{"compound": "monolayer SnO on PdBi2", "method": "ML-r²SCAN+rVV10", "unrelaxed work of separation [J/m²]": 0.25}